Provenance: each value below was estimated by a machine-learned model emulating the named method, and none was calculated or measured. Some random noise has been added.

At the ML-HSE06 level, the binding energy of the complex (positive = bound) for neutral pair from neutral constituents for a pair made of a Na atom occupying a Si lattice site and vanadium at an interstitial site in zinc-blende Si0.5Ge0.5 (F-43m, ordered alloy) is 2.16 eV.
Question: For Mo on Si's site next to interstitial O in diamond cubic Si (Fd-3m), what is the binding energy (positive if they attract) (between neutral defects) in ML-HSE06? Answer: 0.6 eV.
This section concerns an overlayer of TiN (001) on Ni2B (101) with Mn at 7.5 atoms per nm² at the buried interface (remark: this method has passed no lab check, and failed one on pairs that react), whose impurity-modified work of separation in ML-r2SCAN+rVV10 is 3.6 J m⁻².
The ML-HSE06 interstitial detachment energy (cost of moving the added interstitial far from the cluster, all species neutral) for a vacancy whose nearest neighbours include four Zn in diamond-cubic Ge (Fd-3m) with the Pd_i defect attached is 2.16 eV.
We consider the 1NN complex of P on the Se sublattice with substitutional F on the Se site in 1L WSe2, for which the ML-HSE06 pair dissociation energy (energy needed to split the neutral pair into isolated neutral defects) is 1.52 eV.
For the impurity-modified work of separation for the Ag (111)-on-Ta2O5 (100) interface carrying O impurities at 4.7e14 cm⁻² (remark: this method failed a lab check: a work of adhesion's change between two substrates), the ML-r2SCAN+rVV10 value is about 1.0 J m⁻².
ML-r2SCAN+rVV10 | V (110) on NiSi2 (110) with 9.8 atoms/nm² of C where the two meet (remark: this method has passed no lab check, and failed one on pairs that react) | relaxed separation energy per unit area | about 3.28 J m⁻²
Checked the ML-HSE06 complex binding energy (neutral defects, isolated defects minus complex) for the Co–Sb complex (Co_i–Sb_Ca) in CaF2 (Fm-3m) and got about 1.3 eV.
The ML-HSE06 number for the binding energy (positive if they attract) (between neutral defects) of Ru at an interstitial site neighboring W-site Sb in 2H-tungsten disulfide is 1.3 eV.
This section concerns a vacancy of O next to Te on O's site in rutile GeO2 (P42/mnm), whose E<sub>bind</sub> for neutral defects (positive if bound) in ML-HSE06 is about 0.7 eV.
The entry for Ga occupying one Si site at the boundary between Si (100) and a film of ScB2 (relaxed from COD 1510831) (remark: an idealized interface) records the ML-r²SCAN segregation energy (minimum dopant energy over interface sites minus its energy within the semiconductor) as about -1.26 eV.
The binding energy (positive if they attract) (between neutral defects) obtained with ML-HSE06 for a Ru–vacancy defect pair (Ru_i–V_O) in disilicon dinitride oxide (Cmc2_1) is 4.30 eV.
Turning to the (Mg_{Ge} + Zr_{i}) complex in quartz-type GeO2, the ML-HSE06 binding energy (positive if they attract) (between neutral defects) amounts to 7.4 eV.
Turning to interstitial Fe at the interface that Ge (100) forms with Al (fcc) (remark: an idealized interface), the ML-r²SCAN segregation energy (best interface site versus semiconductor bulk, negative values favour pile-up) amounts to -3.8 eV.
For the relaxed separation energy per unit area for Sn (100) on TiSi (001) with 0.75 ML of Cl where the two meet (remark: this method has passed no lab check, and failed one on pairs that react), the ML-r2SCAN+rVV10 value is 0.3 J m⁻².
For the Sn/SiGe (110) heterointerface hosting the In_Si substitutional defect (remark: an idealized interface), the segregation energy (best interface site versus semiconductor bulk, negative values favour pile-up) expected from ML-r²SCAN is about -0.49 eV.
The ML-HSE06 number for the overall binding energy of a vacancy decorated with one Sb and two Bi on adjacent substitutional sites in diamond cubic Si (Fd-3m) (remark: all defects neutral) is about 5.2 eV.
